Estimated by a model fitted to DFT

Q: What does ML-estimated r²SCAN+rVV10 give for hafnium silicate (101) covered by rhodium(001) (remark: this method failed a lab check: a work of adhesion's change between two substrates)?
A: The work of separation is 1.82 J/m².

Task: estimate the ML-estimated r²SCAN+rVV10 result for the tetragonal MnIr(110)/hexagonal zirconium(10-11) interface.
Answer: work of separation 4.46 J/m²

Task: estimate the ML-estimated r²SCAN+rVV10 result for the cubic copper(111)/hexagonal Ti2AlN(10-10) interface.
Answer: work of separation 2.12 J/m²

Task: estimate the ML-estimated r²SCAN+rVV10 result for Fm-3m Pt(100) on I4/mmm Ba2ZnN2(001) (remark: this method failed a lab check: work of separation).
Answer: work of separation 1.72 J/m²

Q: What does ML-estimated r²SCAN+rVV10 give for Pm-3m Ti3InN(100) on Fm-3m MgSe(100) (remark: this method failed a lab check: work of separation)?
A: The work of separation is 1.12 J/m².

Q: What does ML-estimated r²SCAN+rVV10 give for the hexagonal aluminum diboride (10-11)/cubic zinc telluride (111)B interface (remark: this method failed a lab check: work of separation)?
A: The work of separation is 0.53 J/m².

Task: estimate the ML-estimated r²SCAN+rVV10 result for Fm-3m TaC(100) on Pm-3m LaZn(100).
Answer: work of separation 2.12 J/m²

Q: What does ML-estimated r²SCAN+rVV10 give for R-3 NaBiO3(0001) on R-3c IrF3(0001)?
A: The work of separation is 0.91 J/m².

Q: What does ML-estimated r²SCAN+rVV10 give for the hexagonal vanadium diboride (10-11)/hexagonal AuSn(10-10) interface?
A: The work of separation is 1.63 J/m².

Q: What does ML-estimated r²SCAN+rVV10 give for the rhombohedral PtCoO2(01-12)/monoclinic TlAsS2(001) interface (remark: this method failed a lab check: work of separation)?
A: The work of separation is 0.9 J/m².

Task: estimate the ML-estimated r²SCAN+rVV10 result for F-43m NiMnSb(111) on R-3m TlErS2(0001) (remark: this method failed a lab check: work of separation).
Answer: work of separation 1.04 J/m²

Task: estimate the ML-estimated r²SCAN+rVV10 result for the tetragonal hafnium oxide (001)/cubic rubidium bromide (100) interface.
Answer: work of separation 0.45 J/m²

Task: estimate the ML-estimated r²SCAN+rVV10 result for the hexagonal tungsten mononitride (10-10)/cubic Ti3AlC(111) interface.
Answer: work of separation 4.11 J/m²

Task: estimate the ML-estimated r²SCAN+rVV10 result for the hexagonal tantalum disilicide (10-10)/cubic praseodymium dihydride (110) interface.
Answer: work of separation 2.3 J/m²

Task: estimate the ML-estimated r²SCAN+rVV10 result for P42/mnm MgF2(101) on Pnma BaI2(001).
Answer: work of separation 0.44 J/m²

Task: estimate the ML-estimated r²SCAN+rVV10 result for I4/mmm Pt2Si(112) on Cmcm TiSi2(001).
Answer: work of separation 2.84 J/m²